Estimates from a network trained on simulations for known or invented materials

ML-r2SCAN+rVV10 run on LiMnNb3Ga3O16 (P1) finished: ΔH_f = -2.36 eV per atom
ML-DFT-r2SCAN run on NaLa4S5 (R-3m) finished: ΔH_f = -2.30 eV per atom
ML-DFT-r2SCAN run on Ta9Os4P (P63/mmc) finished: ΔH_f = -0.43 eV per atom
ML-DFT-r2SCAN run on Ba2Hf6MgZn6In3 (Cmmm) finished: ΔH_f = -0.24 eV per atom
ML-DFT-r2SCAN run on Ti-Ni-Ru-Pt compound Ti20Ni6Ru3Pt3 (P63/mmc) finished: ΔH_f = -0.53 eV per atom
ML-r2SCAN+U run on BrCaO2 (C2/m) finished: ΔH_f = -1.62 eV per atom
ML-DFT-r2SCAN run on W3Ga2Si4 (C2/m) finished: ΔH_f = -0.14 eV per atom
ML-DFT-r2SCAN run on Cd2O6PoRb2 (C2/m) finished: ΔH_f = -1.27 eV per atom
ML-DFT-r2SCAN run on actinium titanium arsenide (AcTiAs) (P4/nmm) finished: ΔH_f = -0.99 eV per atom
ML-DFT-r2SCAN run on Pt-Zn-Al-Th compound Pt2ZnAl2Th (C2/m) finished: ΔH_f = -1.00 eV per atom
ML-DFT-r2SCAN run on iridium hafnium selenide (Ir4HfSe8) (F-43m) finished: ΔH_f = -0.56 eV per atom
ML-r2SCAN+D4 run on GeS2 (Pccn) finished: ΔH_f = -0.37 eV per atom
ML-DFT-r2SCAN run on Y-Sc-Ga-Cu compound YSc3Ga8Cu (R-3m) finished: ΔH_f = -0.57 eV per atom
ML-DFT-PBEsol run on rhodium antimonide (RhSb4) (C2/m) finished: ΔH_f = -0.24 eV per atom
ML-HSEsol run on Ca-In-Pt compound CaIn4Pt3 (I4/mcm) finished: ΔH_f = -0.70 eV per atom
ML-DFT-r2SCAN run on Al24O48SnTcTi4 (P2) finished: ΔH_f = -3.17 eV per atom
ML-DFT-r2SCAN run on zirconium chromium boride (Zr2CrB2) (P4/mbm) finished: ΔH_f = -0.55 eV per atom
ML-DFT-r2SCAN run on Mn-Hg compound Mn2Hg5 (P4/mbm) finished: ΔH_f = 0.04 eV per atom
ML-DFT-r2SCAN run on La-Ir-Pt compound La4IrPt2 (C2/m) finished: ΔH_f = -0.98 eV per atom
ML-DFT-PBEsol run on Lu-Pt-Ga compound Lu3Pt20Ga6 (Fm-3m) finished: ΔH_f = -0.75 eV per atom
ML-DFT-PBEsol run on zirconium tantalum carbide (Zr5TaC6) (P-3m1) finished: ΔH_f = -0.89 eV per atom
ML-DFT-r2SCAN run on scandium gallium oxide (Sc3GaO) (P4mm) finished: ΔH_f = -1.58 eV per atom
ML-DFT-r2SCAN run on Ba5Hf4TaN10 (P4/n) finished: ΔH_f = -1.51 eV per atom
ML-r2SCAN+rVV10 run on barium silver tin antimonide (Ba2Ag4SnSb3) (P-4m2) finished: ΔH_f = -0.54 eV per atom